# Surrogate-model predictions for materials that may not exist (not simulated directly)

ZrTiC (space group C2/m, no. 12) | ML-r²SCAN | interband ε_2 at 5 eV 9.5